Machine-learning estimates, not calculations

| Crystal | Method | Remark | Result |
|---|---|---|---|
| ZrNi3(10-10) deposited on PdCu3(100) | ML-estimated r2SCAN+rVV10 | - | separation work 3.93 J/m² |
| In(101)/SiC(10−10) (4H type) interface | ML-estimated r2SCAN+rVV10 | this method failed its lab check | ideal work of separation (W_sep) 2.12 J/m² |
| ScSe(100) deposited on CoPt(001) | ML-estimated r2SCAN+rVV10 | - | separation work 2.6 J/m² |
| I4/mmm TiH2(101) on Pm-3m CuAu3(111) | ML-estimated r2SCAN+rVV10 | - | separation work 2.08 J/m² |
| Fm-3m SrTe(100) on Pm-3m Ca3SnO(110) | ML-estimated r2SCAN+rVV10 | - | separation work 0.55 J/m² |
| Pnma GdScO3(100) on Cmc21 Bi2GeO5(100) | ML-estimated r2SCAN+rVV10 | - | separation work 2.1 J/m² |
| ErMg(100) deposited on SrNbO3(101) | ML-estimated r2SCAN+rVV10 | - | separation work 3.06 J/m² |